Learned estimates of DFT results for possibly hypothetical materials:

[ML-r²SCAN] LaBi2O4Cl (space group P2_1/c, no. 14), (010) surface plane, from the bulk band edges: valence band maximum below the vacuum level = 6.5 eV
[ML-HSE] PdCuSe2 (space group P4_2/m, no. 84): estimated band gap = 0.1 eV
[ML-r²SCAN] hafnium contact to H-terminated diamond(111): interfacial energy per unit area (γ_int) = 1.0 J/m2
[ML-r²SCAN with HSE06 band edges] Al7BN8 (space group Cm, no. 8), niobium atom occupying a boron lattice site, growth conditions giving the lowest defect formation energy (remark: further charges may be stable): formation energy (EF = Eg/2) = 1.4 eV
[ML-HSE] Lu2(C2O4)3·6H2O (space group P-1), (-121) surface, from the bulk band edges: valence band maximum below the vacuum level = 8.1 eV
[ML-r²SCAN with HSE06 band edges] YRh5 contact to InAlAs2(110) (remark: this method failed a lab check): Schottky barrier height for electrons = 0.5 eV
[ML-r²SCAN+rVV10 with HSE06 band edges] face-centered cubic gold(111)/tetragonal boron arsenate (100) (remark: this method failed a lab check): Schottky barrier height for electrons = 0.6 eV
[ML-r²SCAN] amorphous Hf50Ta32Lu18 oxide (remark: a learned potential made the glass): εs = 18
[ML-r²SCAN+rVV10] C34H30N4S2 (space group P-1, no. 2): electron effective mass m* = 5 m₀
[ML-HSE06+SOC] ZnTe/CdSe0.9375Te0.0625 on Zn0.8125Mg0.1875Te(001) (remark: this method failed a lab check): valence band offset of ZnTe with respect to CdSe0.9375Te0.0625 = 0.7 eV
[ML-r²SCAN] Na2MgGeTe2S2 (space group P-3, no. 147): hole effective mass = 1.0 m₀
[an ML model of a dielectric-dependent hybrid+SOC] calcium stannate/CaHf0.75Ge0.25O3 heterojunction grown on SrZr0.25Sn0.75O3(001) (remark: this method failed a lab check): valence band offset of CaSnO3 with respect to CaHf0.75Ge0.25O3 = -0.4 eV
[ML-r²SCAN] ScNi2Ga contact to silicon(111), with Ti segregation: interfacial energy per unit area (γ_int) = -0.4 J/m2
[ML-r²SCAN] Sr4Al10Co (space group Ibam): bulk modulus B0 = 51 GPa
[ML-HSE06+SOC] InAsP (P fraction 0.8125)/aluminum antimonide heterojunction grown on InP(110) (remark: this method failed a lab check): conduction band offset of AlSb with respect to InAs0.1875P0.8125 = 0.5 eV
[ML-r²SCAN and r²SCAN+rVV10] Mg2Zn3Ga3Te3As5 (space group P3): ε∞ = 10
[ML-r²SCAN+D3] a-SiAsSeS (atomic ratio Si:As:Se:S = 10:26:22:42) (remark: a learned potential made the glass): estimated band gap excluding tail states = 2.1 eV
[ML-r²SCAN+rVV10 with HSE06 band edges] gold(111)/ML germanium selenide junction (remark: this method failed a lab check): Schottky barrier height for electrons = 1.2 eV
[ML-r²SCAN with hybrid band edges] a-Ti0.7Hf0.3O2/indium antimonide gate stack (remark: a learned potential made the glass; this method failed a lab check): conduction band offset of Ti0.7Hf0.3O2 with respect to InSb = 2.0 eV
[ML-HSE] TiNF (space group Pmmn, no. 59), native titanium interstitial (remark: further charges may be stable): (+1/0) defect level above the top of the valence band = 1.8 eV
[ML-r²SCAN with HSE06 band edges] CaSnO3 (space group Pnma, no. 62), interstitial hydrogen, growth conditions giving the lowest defect formation energy (remark: further charges may be stable): formation energy (EF = Eg/2) = 0.1 eV
[ML-r²SCAN] La3YS2 (space group Immm, no. 71), (112) surface plane: work function Φ = 2.6 eV
[ML-r²SCAN] VMnRu2 (space group P4/mmm, no. 123): formation energy from the elements = -0.3 eV atom⁻¹
[ML-HSE] ordered CoAs0.25P0.75 (space group P2_1/m, no. 11): estimated band gap = 0.0 eV
[ML-r²SCAN with HSE06 band edges] LaBiO2S (space group P2_1/m, no. 11), lanthanum antisite on the bismuth site (remark: further charges may be stable): (+1/0) defect level above the top of the valence band = 0.4 eV
[ML-DD-RSH-CAM] Mg3SSe2 (space group Cc, no. 9), potassium atom occupying a magnesium lattice site (remark: further charges may be stable): (0/-1) defect level above the top of the valence band = 1.7 eV
[ML-r²SCAN+rVV10] NaAsTeO5 (space group P-1, no. 2): shear modulus of elasticity = 27 GPa
[ML-r²SCAN with HSE06 band edges] SrMg3SiN4 (space group I4_1/a, no. 88), hafnium atom occupying a silicon lattice site (remark: further charges may be stable): (0/-1) defect level above the top of the valence band = 4.0 eV
[ML-r²SCAN] PtHg2 (space group Fmm2), (111) surface: γ_surf = 0.6 J/m2
[ML-r²SCAN] Sc4Ti3B16 (space group Pbam, no. 55): ρ(300 K) = 17 uOhm cm
[ML-HSE06+SOC] GaAsSb (Sb fraction 0.5)/Al0.625Ga0.375As0.5Sb0.5 heterojunction grown on AlAs0.71Sb0.29(110) (remark: this method failed a lab check): conduction band offset of Al0.625Ga0.375As0.5Sb0.5 with respect to GaAs0.5Sb0.5 = 0.3 eV
[ML-GGA-PBEsol] CaPd2 (space group Fd-3m): shear modulus of elasticity = 42 GPa